Approximate values from a learned model for materials that may not exist (not calculations):

crystal; symmetry; system; method; remark; result
amorphous Ge34Ga4S62; -; -; ML-r2SCAN+D3; a learned potential made the glass; predicted gap without tail states 2.17 eV
ferroelectric orthorhombic HfO₂; -; point defect P_O; ML-r2SCAN with HSE06 band edges; further charges may be stable; transition level above valence band (0/-1) 3.11 eV
PbTiO₃/K₀.₅Na₀.₅Nb₀.₅Sb₀.₅O₃ heterojunction, (001) orientation, at the in-plane lattice constant of KTaO₃; -; -; an ML model of a dielectric-dependent hybrid + spin-orbit coupling; this method failed a lab check; electron barrier from the first layer into the second 0.66 eV
tetragonal In₅H₄; I4/m; neutral point defect V_In, indium-rich environment; ML-r2SCAN meta-GGA; -; defect formation energy -0.14 eV
monoclinic Y₂Tb₄O₉; P2₁/c; -; ML-r2SCAN meta-GGA; -; energy of formation -3.82 eV per atom
tetragonal AgB₃As₂Te₂; P4̄m2; point defect Te_B, at the chemical potential limit most favorable to the defect; ML-r2SCAN+rVV10 with HSE06 band edges; further charges may be stable; formation energy with Fermi level in mid gap 2.65 eV
Hf3Pd; Cmcm; -; ML-r2SCAN meta-GGA; -; energy of formation -0.31 eV per atom
monoclinic AgScSe₂; C2/m; -; ML-r2SCAN meta-GGA; -; predicted band gap 1.12 eV
R3̄c InF₃(101̄1) contacted by I4/mmm TiAl₃(112); -; -; ML-r2SCAN+rVV10 with HSE06 band edges; this method failed a lab check; electron barrier 0.39 eV
rhombohedral ZnCoCa₂; R3m; -; ML-r2SCAN+rVV10; -; energy of formation -0.02 eV per atom
BaO(110) (rock salt type) with a Cu(001) overlayer; -; -; ML-r2SCAN+rVV10 with HSE06 band edges; -; electron barrier 0.76 eV
monoclinic ZrSc₂Na₂Se₆; C2/m; point defect Sb_Zr; ML-HSE06 hybrid DFT; further charges may be stable; transition level above valence band (0/-1) 1.08 eV